Sr₆MnRuCO₁₂ (space group R3m), at 300 kelvin | ML-r²SCAN+U | isotopically pure lattice thermal conductivity: 1.51 W/(m K)
MgV2Co3Sb3 (space group Cc) | ML-HSE06 | estimated band gap: 1.31 eV
Ti₆Fe₃Pt₅C₅ (space group Pm-3n), (100) slab | ML-r2SCAN | adsorption energy of CH3 by r2SCAN: -0.03 eV
amorphous SiO2/HfO2 with an oxide layer of 75% Ca and 25% Tl | ML-r2SCAN (remark: a learned potential made the glass; this method failed a lab check; the HfO2 is largely crystalline) | threshold shift: -0.967 V
amorphous Si52Sn41Zn7 oxide | ML-r2SCAN (remark: a learned potential made the glass) | static dielectric constant: 7.8
SbMoBi (space group F-43m), (311) slab | ML-r2SCAN | surface energy: 0.49 J/m²
amorphous zirconium-barium-cobalt (53 at.% Zr, 31 at.% Ba and 16 at.% Co) | ML-r2SCAN (remark: a learned potential made the glass; the modulus is about 15% above a fully relaxed glass's) | Young's modulus: 27.5 GPa
Cu₂Au₂SiSe₄ (space group I222), Si and Au on each other's sites, charge: 0 | ML-r2SCAN | energy to exchange two nearby atoms: 2.14 eV
Li₃CuMo₂O₈ (space group R3) | ML-r²SCAN+U | energy of formation: -2.01 eV per atom
AlₓGa₁₋ₓSb (x = 0.875)/InₓAl₁₋ₓAs (x = 0.25) (substrate: InP₀.₄₃₇₅Sb₀.₅₆₂₅(001)) | ML-HSE06+SOC (remark: this method failed a lab check) | hole barrier from the first layer into the second: 0.24 eV
TlEuScBr6 (space group P-31c) | ML-r²SCAN+rVV10 | mean electron mass: 4.0 electron masses
Pb₂As₂S₅ (space group P-3m1) | ML-r²SCAN+rVV10 | shear modulus: 20.6 GPa
melt-quenched amorphous germanium-silicon-tellurium-selenium (29 at.% Ge, 14 at.% Si, 24 at.% Te and 33 at.% Se) | an ML model of a learned potential | density: 4.38 g/cm³
CaTaO₃ (space group Pm-3m), (110) slab | ML-r2SCAN | work function: 3.10 eV
SnO monolayer in contact with Y (0001) | ML-r²SCAN+rVV10 | unrelaxed work of separation: 1.35 J/m²
hexagonal ThNi₂ (0001)/tetragonal BPO₄ (100) | ML-r²SCAN+rVV10 (remark: this method failed a lab check) | work of separation: 1.02 J/m²